rhombohedral SrAu12B6 [R-3m] / ML-DFT (r2SCAN) / negative of the ratio of the real to the imaginary part of the permittivity at 633 nm 0.4
Ca2Ag3Zn2 [Cmcm] / ML-DFT (r2SCAN) / negative of the ratio of the real to the imaginary part of the permittivity at 633 nm 1.4
Pd8Co2B [Immm] / ML-DFT (r2SCAN) / negative of the ratio of the real to the imaginary part of the permittivity at 633 nm 0.4
tetragonal TaNbBi2Pd5 [P4/mmm] / ML-DFT (r2SCAN) / negative of the ratio of the real to the imaginary part of the permittivity at 633 nm 0.1
rhombohedral Co2Pt5In [R-3] / ML-DFT (r2SCAN) / negative of the ratio of the real to the imaginary part of the permittivity at 633 nm 0.3
Mg6ScZn [P4/mmm] / ML-DFT (r2SCAN) / negative of the ratio of the real to the imaginary part of the permittivity at 633 nm 0.9
ReRuOsB6 [P-31m] / ML-DFT (r2SCAN) / negative of the ratio of the real to the imaginary part of the permittivity at 633 nm 0.0
orthorhombic La6TiRu2N9 [Immm] / ML-DFT (r2SCAN) / negative of the ratio of the real to the imaginary part of the permittivity at 633 nm 0.0
tetragonal Sr2Rh4AgSn3 [P-4m2] / ML-DFT (r2SCAN) / negative of the ratio of the real to the imaginary part of the permittivity at 633 nm 0.3
triclinic Mg2Sc6NiSn2Ge4 [P-1] / ML-DFT (r2SCAN) / negative of the ratio of the real to the imaginary part of the permittivity at 633 nm 0.0
SrIn6Al2 [P4/mmm] / ML-DFT (r2SCAN) / negative of the ratio of the real to the imaginary part of the permittivity at 633 nm 1.1
tetragonal Ti3NbFe2Co2 [I-4m2] / ML-DFT (r2SCAN) / negative of the ratio of the real to the imaginary part of the permittivity at 633 nm 0.0
cubic Pd2AuZn [Fm-3m] / ML-DFT (r2SCAN) / negative of the ratio of the real to the imaginary part of the permittivity at 633 nm 0.4
tetragonal Hf5Ta25Ti12Mn8 [P4/mmm] / ML-DFT (r2SCAN) / negative of the ratio of the real to the imaginary part of the permittivity at 633 nm 0.1
In4Fe3Sn13 [Amm2] / ML-DFT (r2SCAN) / negative of the ratio of the real to the imaginary part of the permittivity at 633 nm 0.4
monoclinic MgPt7Sb2P2 [Cm] / ML-DFT (r2SCAN) / negative of the ratio of the real to the imaginary part of the permittivity at 633 nm 0.1
Er3Mg3Mn8 [Immm] / ML-DFT (r2SCAN) / negative of the ratio of the real to the imaginary part of the permittivity at 633 nm 0.2
trigonal Hf29Ta2Al2Ag7Pt14Au7 [P31m] / ML-DFT (r2SCAN) / negative of the ratio of the real to the imaginary part of the permittivity at 633 nm 0.1
tetragonal Sr3Ca3Zn2Se4 [P4/mmm] / ML-DFT (r2SCAN) / negative of the ratio of the real to the imaginary part of the permittivity at 633 nm 0.0
tetragonal Y3Ru2Ir [P4/mmm] / ML-DFT (r2SCAN) / negative of the ratio of the real to the imaginary part of the permittivity at 633 nm 0.3
Sr2Ca2ZrNb3O12 [P6/mmm] / ML-DFT (r2SCAN) / negative of the ratio of the real to the imaginary part of the permittivity at 633 nm 0.0
trigonal Ni7PbS16 [P-3m1] / ML-r2SCAN+rVV10 / negative of the ratio of the real to the imaginary part of the permittivity at 633 nm 0.0
tetragonal Fe2TaGe2 [P4/mbm] / ML-DFT (r2SCAN) / negative of the ratio of the real to the imaginary part of the permittivity at 633 nm 0.0
tetragonal Co4Rh [I4/m] / ML-DFT (r2SCAN) / negative of the ratio of the real to the imaginary part of the permittivity at 633 nm 0.3
tetragonal Sc3Pb2 [P4/mbm] / ML-DFT (r2SCAN) / negative of the ratio of the real to the imaginary part of the permittivity at 633 nm 0.0
PtAu2Al4 [Cmmm] / ML-DFT (r2SCAN) / negative of the ratio of the real to the imaginary part of the permittivity at 633 nm 0.4
trigonal Mg2RhAl6 [P-3m1] / ML-DFT (r2SCAN) / negative of the ratio of the real to the imaginary part of the permittivity at 633 nm 0.3
NiV2 [Cmcm] / ML-DFT (r2SCAN) / negative of the ratio of the real to the imaginary part of the permittivity at 633 nm 0.1
tetragonal Sc5CoZn4 [P4/mmm] / ML-DFT (r2SCAN) / negative of the ratio of the real to the imaginary part of the permittivity at 633 nm 0.0
Ni2PdAg2 [R-3m] / ML-DFT (r2SCAN) / negative of the ratio of the real to the imaginary part of the permittivity at 633 nm 0.7
Y2Cu2Ag [Immm] / ML-DFT (r2SCAN) / negative of the ratio of the real to the imaginary part of the permittivity at 633 nm 1.0
TiTaNbPd [F-43m] / ML-DFT (r2SCAN) / negative of the ratio of the real to the imaginary part of the permittivity at 633 nm 0.3